Surrogate-model predictions

Formula  Symmetry  System  Method  Binding energy (positive if they attract) (C_O(-2) + Se_O(-2) → C_O–Se_O(-4)) [eV]
HfO₂  #29  nearest-neighbor Se(O)–C(O) pair  ML-HSE06  0.07